Surrogate-model predictions for materials that may not exist (not first-principles results).

Calculations on K3Cd3I6Br2Cl (space group P21/m) with ML-r2SCAN+rVV10 yield a mean electron mass of 0.4 m_e. Calculations on orthorhombic CdSn3I2O12 (space group Pbcm) with ML-r2SCAN+rVV10 yield a mean electron mass of 0.5 m_e. Calculations on Li2TlLaO4 (space group I-42m) with ML-r2SCAN yield a mean electron mass of 0.5 m_e. Calculations on Ac8H8Se4S3O (space group P-3m1) with ML-r2SCAN+rVV10 yield a mean electron mass of 0.7 m_e. Calculations on monoclinic InGaSe3 (space group Cc) with ML-r2SCAN+rVV10 yield a mean electron mass of 0.18 m_e. With ML-r2SCAN+U, we obtain for trigonal Ba12SrCa2Mn6O27 (space group P321) a mean electron mass of 16 m_e. Calculations on triclinic C21H16FCl (space group P-1) with ML-r2SCAN+rVV10 yield a mean electron mass of 6 m_e. Calculations on rhombohedral TlTi2Br6 (space group R3m) with ML-r2SCAN+U+rVV10 yield a mean electron mass of 6 m_e. Calculations on orthorhombic Ba3TeO4Br2 (space group Amm2) with ML-r2SCAN+rVV10 yield a mean electron mass of 1.1 m_e. With ML-r2SCAN+U, we obtain for triclinic Fe2Ti3Zn(PO4)6 (space group P1) a mean electron mass of 36 m_e. Calculations on monoclinic AlFeHgCl8 (space group C2/m) with ML-r2SCAN+U yield a mean electron mass of 21 m_e. Calculations on orthorhombic SrAl2O4 (space group C222) with ML-r2SCAN yield a mean electron mass of 0.4 m_e.